According to an ML model of the study of a defect (r2SCAN+rVV10, against HSE06's band edges, with one trapped carrier's self-interaction removed), a Fe_Mg center in tetragonal Mg₄TeSe₃ (I4̄2m) (remark: further charges may be stable) has a defect's formation energy in mid-gap, under the growth that favours it of 0.53 eV.

At the ML-r2SCAN with HSE06 band edges level, a F_O center in monoclinic Cs₃Y(PO₄)₂ (P2₁) (in the growth that favours it most) (remark: further charges may be stable) shows a formation energy with Fermi level in mid gap of 0.67 eV.

According to ML-r2SCAN+rVV10 with HSE06 band edges, a Mg_Te center in trigonal MgSiTe₂S (P321) (in the growth that favours it most) (remark: further charges may be stable) has a formation energy with Fermi level in mid gap of 2.71 eV.

At the ML-r2SCAN with HSE06 band edges level, a Hᵢ center in monoclinic Na₂PbPuS₄ (P2/m) (in the growth that favours it most) (remark: further charges may be stable) shows a formation energy with Fermi level in mid gap of 1.02 eV.

According to an ML model of the study of a defect (r2SCAN+rVV10, against HSE06's band edges), a Rhᵢ center in rhombohedral HgGaSbSe (R3m) (remark: further charges may be stable) has a defect's formation energy in mid-gap, under the growth that favours it of 2.48 eV.

At the ML-r2SCAN with HSE06 band edges level, a W_Nb center in rhombohedral Li₈TaNb₇O₂₄ (R3) (in the growth that favours it most) (remark: further charges may be stable) shows a formation energy with Fermi level in mid gap of -1.60 eV.

According to ML-r2SCAN+rVV10 with HSE06 band edges, F on O's site in SeO2 (Pbca) (in the growth that favours it most) (remark: further charges may be stable) has a formation energy with Fermi level in mid gap of 0.65 eV.

At the ML-r2SCAN+rVV10 with HSE06 band edges level, an Y_Ba center in monoclinic Ba₂GaGeN (P2₁/m) (in the growth that favours it most) (remark: further charges may be stable) shows a formation energy with Fermi level in mid gap of 0.76 eV.

At the ML-r2SCAN with HSE06 band edges level, a F_Se center in tetragonal ZnBeSe₂ (I4̄2d) (in the growth that favours it most) (remark: further charges may be stable) shows a formation energy with Fermi level in mid gap of 2.15 eV.

According to ML-r2SCAN with HSE06 band edges, a C_P center in orthorhombic ZnP₂ (Pna2₁) (in the growth that favours it most) (remark: further charges may be stable) has a formation energy with Fermi level in mid gap of 1.84 eV.

At the ML model of the study of a defect (r2SCAN+rVV10, against HSE06's band edges) level, interstitial Cl in InAl3N4 (I-42m) (remark: further charges may be stable) shows a defect's formation energy in mid-gap, under the growth that favours it of 7.61 eV.

According to an ML model of the study of a defect (r2SCAN, against HSE06's band edges), Fe on Al's site in AlN (F-43m) (remark: further charges may be stable) has a defect's formation energy in mid-gap, under the growth that favours it of 1.44 eV.

At the ML-r2SCAN with HSE06 band edges level, interstitial Sr in Sr2SnS4 (Cmce) (in the growth that favours it most) (remark: further charges may be stable) shows a formation energy with Fermi level in mid gap of 1.75 eV.

At the ML model of the study of a defect (r2SCAN, against HSE06's band edges, with one trapped carrier's self-interaction removed) level, a Mgᵢ center in tetragonal Mg₄SiPbO₈ (I4̄) (remark: further charges may be stable) shows a defect's formation energy in mid-gap, under the growth that favours it of 2.08 eV.

At the ML-r2SCAN with HSE06 band edges level, a C_O center in inverse spinel Zn₂SnO₄ (P4₁22) (in the growth that favours it most) (remark: further charges may be stable) shows a formation energy with Fermi level in mid gap of 4.02 eV.

At the ML-r2SCAN with HSE06 band edges level, an Y_Ca center in triclinic CaY₂HfO₆ (P1̄) (in the growth that favours it most) (remark: further charges may be stable) shows a formation energy with Fermi level in mid gap of -1.65 eV.

According to ML-r2SCAN with HSE06 band edges, Mg on Sm's site in Sm2Ti4O11 (C2/c) (in the growth that favours it most) (remark: further charges may be stable) has a formation energy with Fermi level in mid gap of 1.18 eV.

At the ML-r2SCAN+rVV10 with HSE06 band edges level, N on Te's site in HgCd2ZnTe4 (I-4) (in the growth that favours it most) (remark: further charges may be stable) shows a formation energy with Fermi level in mid gap of 3.37 eV.

According to an ML model of the study of a defect (r2SCAN, against HSE06's band edges), a Cu_Sr center in monoclinic Sr₄Cu₂O₇ (P2₁/c) (remark: further charges may be stable) has a defect's formation energy in mid-gap, under the growth that favours it of 2.11 eV.

At the ML-r2SCAN with HSE06 band edges level, a V_Se center in orthorhombic Cu₂SiTeSe₂ (Imm2) (in the growth that favours it most) (remark: further charges may be stable) shows a formation energy with Fermi level in mid gap of 1.68 eV.

According to an ML model of the study of a defect (r2SCAN+rVV10, against HSE06's band edges), C on Te's site in CuGaTeSe (I212121) (remark: further charges may be stable) has a defect's formation energy in mid-gap, under the growth that favours it of 2.83 eV.

According to ML-r2SCAN with HSE06 band edges, a Znᵢ center in rhombohedral CaMg(CO₃)₂ (R3̄) (in the growth that favours it most) (remark: further charges may be stable) has a formation energy with Fermi level in mid gap of 4.17 eV.

According to an ML model of the study of a defect (r2SCAN+rVV10, against HSE06's band edges), interstitial H in Ca3BiI3 (Pm-3m) (remark: further charges may be stable) has a defect's formation energy in mid-gap, under the growth that favours it of 1.45 eV.

According to ML-r2SCAN with HSE06 band edges, a Cu_Sn center in monoclinic SnS₂ (P2₁/c) (in the growth that favours it most) (remark: further charges may be stable) has a formation energy with Fermi level in mid gap of 1.64 eV.

According to ML-r2SCAN with HSE06 band edges, an Al_Ti center in monoclinic Ba₂Ti₄O₉F₂ (C2/m) (in the growth that favours it most) (remark: further charges may be stable) has a formation energy with Fermi level in mid gap of 0.75 eV.

According to an ML model of the study of a defect (r2SCAN, against HSE06's band edges, with one trapped carrier's self-interaction removed), Ge on O's site in C14H12MnN2O4S (P-1) (remark: further charges may be stable) has a defect's formation energy in mid-gap, under the growth that favours it of 3.35 eV.

According to an ML model of the study of a defect (r2SCAN, against HSE06's band edges), a Ge_Zn center in tetragonal Zn₃HgS₄ (I4̄2m) (remark: further charges may be stable) has a defect's formation energy in mid-gap, under the growth that favours it of 0.93 eV.

At the ML-r2SCAN+rVV10 with HSE06 band edges level, a Ba_Sb center in trigonal CaBa₂Sb₂ (P3̄m1) (in the growth that favours it most) (remark: further charges may be stable) shows a formation energy with Fermi level in mid gap of 1.93 eV.

According to ML-r2SCAN+rVV10 with HSE06 band edges, a Sn_Bi center in monoclinic Bi₂Te₃ (C2/m) (in the growth that favours it most) (remark: further charges may be stable) has a formation energy with Fermi level in mid gap of 0.38 eV.

At the ML-r2SCAN+rVV10 with HSE06 band edges level, a N_S center in tetragonal Ga₂TeS₂ (I4₁md) (in the growth that favours it most) (remark: further charges may be stable) shows a formation energy with Fermi level in mid gap of 1.56 eV.

According to ML-r2SCAN with HSE06 band edges, a Tb_Ga center in hexagonal Ga₂S₃ (P6₁) (in the growth that favours it most) (remark: further charges may be stable) has a formation energy with Fermi level in mid gap of 1.36 eV.

At the ML model of the study of a defect (r2SCAN, against HSE06's band edges) level, a P_C center in cubic diamond (C) (remark: further charges may be stable) shows a defect's formation energy in mid-gap, under the growth that favours it of 4.98 eV.